We used a machine-learned model to estimate what the named method would give for every value below; these are not calculations or measurements. Some random noise has been added.

The table lists the ML-r2SCAN bulk-to-interface segregation energy for a single Bi atom replacing Si at the interface of Ga on Si (110) (remark: an idealized interface) as -1.4 eV.
Turning to the Zr_i defect at the interface of Sb on Si (001) (remark: an idealized interface), the ML-r2SCAN segregation energy (best interface site versus semiconductor bulk, negative values favour pile-up) amounts to -1.3 eV.
Entry for the (Nb_Si + Zn_i) complex in zinc blende SiGe (alloy with ordered site occupancy): ML-HSE06 binding energy (positive if they attract) (between neutral defects) = 2.8 eV.
Density functional theory with ML-r2SCAN puts the segregation energy (minimum dopant energy over interface sites minus its energy within the semiconductor) for an extra Ti atom between lattice sites where Ni5Ga3 meets Si (001) (remark: an idealized interface) at about -1.30 eV.
Note on the Se_Si substitutional defect at the junction of Cr and SiGe (110) (remark: an idealized interface): bulk-to-interface segregation energy with ML-r2SCAN is -1.59 eV.
The entry for the complex formed when Cr at an interstitial site joins a vacancy whose nearest neighbours include four Al in diamond-cubic germanium records the ML-HSE06 trapping energy (energy released when the neutral cluster binds one more neutral interstitial) as about 2.4 eV.
ML-r2SCAN+rVV10 relaxed separation energy per unit area for the interface between Pb (111) and Nb-ended NbB2 (0001) containing 1.2e15 atoms/cm² of C (remark: this method has passed no lab check, and failed one on pairs that react): 1.3 J/m².
Here the separation energy per unit area (after relaxation, impurity kept on the side that minimizes the energy) for the Au (001)/VB (111) boundary decorated with 3.8e14 atoms/cm² of H (remark: this method has passed no lab check, and failed one on pairs that react) is given by ML-r2SCAN+rVV10 as about 2.4 J/m².
The ML-HSE06 prediction for the complex binding energy (neutral defects, positive = bound) of the (Fe(i) + S(i)) complex in beta-Ga2O3 (#12) is 2.89 eV.
For a Na(Si)-Ag(Ge) pair in zinc-blende SiGe (modeled as an ordered alloy), the binding energy (positive if they attract) (between neutral defects) at the ML-HSE06 level of theory is about 1.6 eV.
The predicted work of separation (relaxed, with the impurity staying on whichever surface gives the lower energy) for TiN (001) on Hf-ended SrHfO3 (101) with 7.5 atoms of F per square nanometre where the two meet (remark: this method failed a lab check: a work of adhesion's change between two substrates), using ML-r2SCAN+rVV10, is 1.57 J/m².
ML-r2SCAN predicts the bulk-to-interface segregation energy for a single C interstitial at the interface of Pt2Si (ThH2 type) on SiGe (001) (remark: an idealized interface) to be -0.5 eV.
For Zn substituting for Si located at the Si (001)/CaPb3 (relaxed from COD 5910096) boundary (remark: an idealized interface), the best-site segregation energy expected from ML-r2SCAN is about -1.77 eV.
Our ML-HSE06 estimate of the binding energy (positive if they attract) (between neutral defects) for O on Si's site next to interstitial Na in zinc-blende SiGe (F-43m, an ordered alloy) is 1.5 eV.
